Estimated by a model fitted to DFT

Gd2BiO2(001) [I4/mmm] on an Ir2Si(010) [Pnma] substrate
functional: ML-estimated r2SCAN+rVV10
interfacial work of separation: 3.37 J/m²

Fm-3m ZrB12(111) on Fd-3m Si(100)
functional: ML-estimated r2SCAN+rVV10
remark: this method failed a lab check: work of separation
interfacial work of separation: 3.11 J/m²

Cr3Si(111) [Pm-3n] on a Ti2N(210) [P42/mnm] substrate
functional: ML-estimated r2SCAN+rVV10
interfacial work of separation: 4.81 J/m²

PdCoO2(0001) [R-3m] on a RbH(110) [Fm-3m] substrate
functional: ML-estimated r2SCAN+rVV10
remark: this method failed a lab check: work of separation
interfacial work of separation: 1.72 J/m²

PbS(111) [Fm-3m] on a MgF2(101) [P42/mnm] substrate
functional: ML-estimated r2SCAN+rVV10
interfacial work of separation: 0.23 J/m²

Cu2GeTe3(101) [Imm2] on a Sc2O2S(0001) [P63/mmc] substrate
functional: ML-estimated r2SCAN+rVV10
remark: this method failed a lab check: work of separation
interfacial work of separation: 0.55 J/m²

Pm-3m Ni3Si(100) on Fm-3m ThN(100)
functional: ML-estimated r2SCAN+rVV10
interfacial work of separation: 3.44 J/m²

Ni3Si(110) [Pm-3m] on a Zn2SnO4(010) [Imma] [spinel (110)] substrate
functional: ML-estimated r2SCAN+rVV10
remark: this method failed a lab check: work of separation
interfacial work of separation: 2.96 J/m²

NiTe2(0001) [P-3m1] on a CuInS2(110) [I-42d] substrate
functional: ML-estimated r2SCAN+rVV10
remark: this method failed a lab check: work of separation
interfacial work of separation: 0.43 J/m²

Au(001) on MgO(110) (rock salt structure)
functional: ML-estimated r2SCAN+rVV10
remark: this method failed a lab check: a work of adhesion's change between two substrates
interfacial work of separation: 1.38 J/m²

TiO2(100) [P42/mnm] on a PrOI(001) [P4/nmm] substrate
functional: ML-estimated r2SCAN+rVV10
interfacial work of separation: 0.22 J/m²

Pt(111) [Fm-3m] on a Ca2Si(100) [Pnma] substrate
functional: ML-estimated r2SCAN+rVV10
remark: this method failed a lab check: work of separation
interfacial work of separation: 2.75 J/m²

Al3Sc(111) bonded to ZrO2(001) (tetragonal zirconia structure)
functional: ML-estimated r2SCAN+rVV10
remark: this method failed a lab check: a work of adhesion's change between two substrates
interfacial work of separation: 1.31 J/m²

Sn(100) bonded to NbSi2(11−21) (C40 structure)
functional: ML-estimated r2SCAN+rVV10
remark: this method has passed no lab check, and failed one on pairs that react
interfacial work of separation: 1.76 J/m²

Ca(111) [Fm-3m] on an InSe(0001) [P63/mmc] substrate
functional: ML-estimated r2SCAN+rVV10
remark: this method failed a lab check: work of separation
interfacial work of separation: 1.82 J/m²

Ba2MgWO6(100) [Fm-3m] on a ZrCl2(0001) [R3m] substrate
functional: ML-estimated r2SCAN+rVV10
interfacial work of separation: 0.34 J/m²

Ti2O(10-10) [P-3m1] on a Na3As(10-10) [P63/mmc] substrate
functional: ML-estimated r2SCAN+rVV10
remark: this method failed a lab check: work of separation
interfacial work of separation: 1.43 J/m²

TaN(10-11) [P-62m] on a PrCd(100) [Pm-3m] substrate
functional: ML-estimated r2SCAN+rVV10
interfacial work of separation: 2.8 J/m²

CoSi(111) [P213] on a NiCl2(0001) [R-3m] substrate
functional: ML-estimated r2SCAN+rVV10
remark: this method failed a lab check: work of separation
interfacial work of separation: 0.72 J/m²

CdCN2(01-12) [R-3m] on a ThOS(001) [P4/nmm] substrate
functional: ML-estimated r2SCAN+rVV10
interfacial work of separation: 0.47 J/m²

Al(110) [Fm-3m] on a VB2(10-12) [P6/mmm] substrate
functional: ML-estimated r2SCAN+rVV10
interfacial work of separation: 3.14 J/m²

HfSi(110) [Pnma] on a Nb3Te(110) [Pm-3n] substrate
functional: ML-estimated r2SCAN+rVV10
interfacial work of separation: 4.53 J/m²

SrTl(100) [Pm-3m] on a Tl(10-11) [P63/mmc] substrate
functional: ML-estimated r2SCAN+rVV10
interfacial work of separation: 1.12 J/m²

Sr3BiN(110) [Pm-3m] on a LiO(11-20) [P63/mmc] substrate
functional: ML-estimated r2SCAN+rVV10
interfacial work of separation: 1.56 J/m²